{"compound": "monoclinic Ca₂Ge₃O₈", "space_group": "C2/m, #12", "system": "Hᵢ defect, in the growth that favours it most", "method": "ML-r2SCAN with HSE06 band edges", "remark": "further charges may be stable", "defect formation energy E^f for a mid-gap Fermi level [eV]": 0.42}
{"compound": "Ni2NSi", "space_group": "Fm-3m", "system": "(100) surface", "method": "ML-r²SCAN", "surface energy σ [J/m^2]": 0.90}
{"compound": "amorphous Si-La-Sc-O-N (cation ratio Si:La:Sc = 72:24:4, N/(N+O) = 0.35)", "method": "ML-r²SCAN", "remark": "a learned potential made the glass", "formation energy per atom (ΔE_f) [eV/atom]": -2.44}
{"compound": "CsSmW2O8", "space_group": "C2/c", "system": "neutral O vacancy, O-rich", "method": "ML-r²SCAN", "formation energy [eV]": 5.37}
{"compound": "trigonal Ir₅Ni₂Co₂", "space_group": "P3̄m1, #164", "method": "ML-r²SCAN", "estimated bandgap [eV]": 0.00}
{"compound": "Er2Be2SiO7", "space_group": "P-421m", "method": "ML-r2SCANh", "optical permittivity ε_opt": 3.31}
{"compound": "amorphous Si-Ca-Hf-O-N (cation ratio Si:Ca:Hf = 63:23:14, N/(N+O) = 0.63)", "method": "ML-r2SCAN+rVV10", "remark": "a learned potential made the glass", "formation energy per atom (E_form) [eV/atom]": -1.96}
{"compound": "trigonal Sn₂Bi₂Te₅", "space_group": "P3̄m1, #164", "method": "ML-r²SCAN", "optical permittivity ε_opt": 31.2}
{"compound": "hexagonal Ba", "space_group": "P6₃/mmc, #194", "system": "dilute As impurity", "method": "ML-r²SCAN", "dissolution energy from the elemental solute [eV]": -1.97}
{"compound": "orthorhombic Ti₃SnO₈", "space_group": "Immm, #71", "system": "paired Ti-on-Sn and Sn-on-Ti antisites, charge: 0", "method": "ML-r²SCAN", "site-exchange energy for two neighboring atoms [eV]": -0.32}
{"compound": "orthorhombic Mo₄Ga₃CsO₁₅", "space_group": "Fdd2, #43", "method": "ML-HSE", "optical permittivity ε_opt": 3.97}
{"compound": "cubic Mg₇Hf₃₂BaSb₄₀", "space_group": "P4̄3m, #215", "system": "(100) facet", "method": "ML-r²SCAN", "work function Φ [eV]": 4.00}